Estimates, from a fitted model

ML-estimated volume per atom [Å³ per atom]
Ge9Pd: 18.8
Fe2IO3F (Ibam): 15.1
Na0.8Li0.2Hf2AgF11: 14.7
FeCsPO5 (P212121, no. 19): 16.0
copper strontium tin selenide (SrCu2SnSe4): 25
Ni3V3O: 11.4
CdNd2S4: 25
Ba3ZrH10: 14.3
PtP2Y9: 27
SnMg3C12ClO12: 14.8
Sm2Ga9CoGe2: 18.4
Ga3Cr5 (Cmmm): 13.2
GaNaCs2Br6 (Fm-3m, no. 225): 33
Fe2.93Co0.07O4: 10.2
Nb3Ru: 16.7
H6C6P3Cl: 13.5
Sb2BiO2F14: 15.2
Au15Li9BaCO30: 12.7
Sr3TlRu2O9: 13.3
MnH6B6INO3: 12.5
CsHIr3O7: 13.0
SrZnGe2O6: 12.8
CsCdLiS2 (Pcca): 26
RbTe4SeO3F9: 17.5
Y(InO2)3: 13.3
Ba0.01Sr0.99VP2O8: 12.4
FeBa2PO6: 13.9
MoSmSr2O6: 14.3
Ge5Mn14O24: 11.9
H7WC7NO4: 10.7
Pd3NdBi2: 21
PtSr: 26